| formula | theory | interfacial energy γ [J/m^2] |
|---|---|---|
| VNi₂/SiGe(100) | ML-r²SCAN | 0.21 |
| CaPb₃/SiGe(100) | ML-r²SCAN | 0.39 |
| Rh₂P/AlGaAs₂(110) | ML-r²SCAN | 0.87 |
| BaSi/GaP(100) | ML-r²SCAN | -0.33 |
| NbAl₃/InGaP₂(110) | ML-r²SCAN | 1.14 |
| NiSi₂/6H-SiC(0001) | ML-r²SCAN | 1.57 |
| Pd₃P/Ge(100) | ML-r²SCAN | 0.39 |
| TaRh₃/Cd₂SeTe(001) | ML-r²SCAN | 1.07 |